Machine-learning estimates, not calculations

[ML-predicted r2SCAN+rVV10] Pd₄S(100)/Ta₂B(101) stack: work of separation = 4.95 J/m²
[ML-predicted r2SCAN+rVV10] P63/mmc Be(0001) on R-3m BaGeF6(10-10) (remark: this method failed a lab check: work of separation): work of separation = 0.42 J/m²